# Properties predicted by machine learning for known or invented materials (not simulated directly)

compound & space group & system & functional & E$_{vac}$ − E$_{CBM}$ [eV] \\
\hline
CuMoF6 & P-1 & (100) surface, from the bulk band edges & ML-HSE06 & 6.06 \\
silver aluminum selenide(10$\bar{1}$1) slab & R$\bar{3}$m & from the bulk band edges & ML-HSE06 & 4.58 \\
BaHg2Te2S & Cmc21 & (100) surface, from the bulk band edges & ML-r2SCAN+rVV10 & 4.09 \\
silver nickel fluoride (AgNiF$_6$) & P$\bar{1}$ & (10$\bar{1}$) surface plane, from the bulk band edges & ML-HSE06 & 7.91 \\
yttrium silver tin telluride (YAgSn$_2$Te$_4$) & P2/m & (100) surface plane, from the bulk band edges & ML-r²SCAN & 3.82 \\
Ca$_3$Rh(CN)$_3$(10$\bar{1}$0) slab & P6$_3$/m & from the bulk band edges & ML-HSE06 & 1.91 \\
mercury beryllium sulfide (HgBeS$_2$) & Pmn2$_1$ & (110) surface plane, from the bulk band edges & ML-HSE06 & 4.15 \\
niobium cobalt gallium antimonide (Nb$_2$Co$_2$GaSb) & I$\bar{4}$2d & (101) surface plane, from the bulk band edges & ML-HSE06 & 3.49 \\
Ag$_2$HgSiTe$_4$(110) slab & I$\bar{4}$2m & from the bulk band edges & ML-HSE06 & 4.82 \\
TiCr$_3$(AsO$_4$)$_3$(101) slab & Imma & from the bulk band edges & ML-HSE06 & 3.58 \\
Na$_2$MnGeO$_4$(011) slab & Pc & from the bulk band edges & ML-HSE06 & 1.93 \\
thallium protactinium fluoride (Tl$_2$PaF$_7$) & C2/c & (001) surface plane, from the bulk band edges & ML-HSE06 & 3.65 \\